Predictions of a model fitted to DFT for known or invented materials (not calculations):

With ML-r2SCAN, we obtain for La3RuIr2In3 in P-62m a plasma energy of 2.96 eV.
Calculations on Y3GaSe2 in C2/m with ML-r2SCAN yield a plasma energy of 2.32 eV.
Calculations on Zr6CrAs2Ir2 in Pm with ML-r2SCAN yield a plasma energy of 2.11 eV.
With ML-r2SCAN, we obtain for Ta2VZn2FeIr2 in F-43m a plasma energy of 2.15 eV.
With ML-r2SCAN, we obtain for Pm2YScS4 in P2/m a plasma energy of 5.78 eV.
With ML-r2SCAN, we obtain for Y6CO2N3 in C2/m a plasma energy of 3.92 eV.
With ML-r2SCAN, we obtain for SrCuAgAs2 in I-4m2 a plasma energy of 3.48 eV.
Calculations on CaLaIr2Al in Imm2 with ML-r2SCAN yield a plasma energy of 3.68 eV.
With ML-r2SCAN, we obtain for LaIrAl4Si2 in P4/mmm a plasma energy of 3.50 eV.
Calculations on Ga2Si4AsPt19 in R3m with ML-r2SCAN yield a plasma energy of 2.73 eV.
With ML-r2SCAN, we obtain for CdFeO3 in Pnma a plasma energy of 2.17 eV.
With ML-r2SCAN, we obtain for Tb3MoB7 in Cmcm a plasma energy of 1.45 eV.